Surrogate-model predictions

Calculations on the nearest-neighbour pair of an extra Si atom between lattice sites and the Fe_i defect in c-Si with ML-HSE06 (remark: shallow levels aren't counted) yield a thermodynamic 0/-1 level above the valence band of 1.1 eV.
Calculations on the Ta_Ga-V_Ga pair in monoclinic Ga2O3 with ML-estimated HSE06 (remark: shallow levels aren't counted) yield a ε(+2/+1) − E_V of 0.71 eV.
Calculations on Sn on Ga's site next to Zr on Ga's site in wurtzite GaN with estimated HSE06 (remark: shallow levels aren't counted) yield a +2/+1 charge-state transition energy above the VBM of 3.06 eV.
With surrogate HSE06, we obtain for Si replacing a Zr atom beside Al in place of one Hf atom in Hf0.5Zr0.5O2 in hafnia's polar orthorhombic form, with Hf and Zr in alternate (001) planes (remark: shallow levels aren't counted) a +1/0 level, VBM-referenced of 0.96 eV.
Calculations on Cd on Ga's site next to interstitial F in zinc-blende GaAs with ML-HSE06 (remark: shallow levels aren't counted) yield a transition level for 0/-2 relative to the VBM of 0.53 eV.
Calculations on Be on In's site next to Y on In's site in bixbyite In2O3 with ML-estimated HSE06 (remark: shallow levels aren't counted) yield a transition level for +1/0 relative to the VBM of 0.94 eV.
With ML-predicted HSE06, we obtain for substitutional Al on the Zn site paired with Y at a site normally held by Zn at nearest-neighbour distance in zinc-blende ZnTe (remark: shallow levels aren't counted) a +2/0 level, VBM-referenced of 1.82 eV.
With surrogate HSE06, we obtain for a nearest-neighbor pair of tungsten substituting for aluminum and titanium in place of one aluminum atom in alpha-Al2O3 (R-3c) (remark: shallow levels aren't counted) a transition level above valence band (+3/+2) of 2.86 eV.
With ML-predicted HSE06, we obtain for Ge on C's site next to Lu on Si's site in 4H-SiC (remark: shallow levels aren't counted) a +3/+2 charge-state transition energy above the VBM of 0.08 eV.
With ML-predicted HSE06, we obtain for tellurium substituting for fluorine beside lithium replacing a calcium atom in alpha-CaF2 (remark: shallow levels aren't counted) a ε(+2/0) above the valence band maximum of 2.9 eV.
With estimated HSE06, we obtain for Li at an Y site next to a missing O atom in cubic Y2O3 (Ia-3) (remark: shallow levels aren't counted) an energy of the 0/-1 transition above the valence band top of 4.02 eV.
Calculations on a single W atom replacing Zr in the first coordination shell of the C_O substitutional defect in monoclinic ZrO2 (P21/c) with ML-predicted HSE06 (remark: shallow levels aren't counted) yield a transition level above valence band (+8/+6) of 1.77 eV.
With surrogate HSE06, we obtain for La on the Hf site next to a vacancy on the Hf site in HfO2 (Pca21) (remark: shallow levels aren't counted) a thermodynamic charge transition level (-2/-3) from the valence band of 1.99 eV.
With ML-predicted HSE06, we obtain for Bi replacing a Ge atom next to Te substituting for Ge in germanium (remark: shallow levels aren't counted) a position of the +3/+1 level above the VBM of 0.24 eV.
With ML-HSE06, we obtain for a V_Si vacancy beside Fe at a Si site in β-Si3N4 (remark: shallow levels aren't counted) a E(0/-1) − E_VBM of 1.07 eV.